# Machine-learning estimates (not calculations)

Within ML-DFT (r2SCAN), the NiPd–amorphous hafnium oxide interface (remark: a learned potential made the glass) is found to have an unrelaxed W_sep of 1.56 J m⁻². Within ML-DFT (r2SCAN), Tb3NbO7 (Cmcm) (temperature: 300) is found to have an isotopically pure average lattice thermal conductivity at room temperature (r2SCAN, BTE) of 2.10 W/(m K).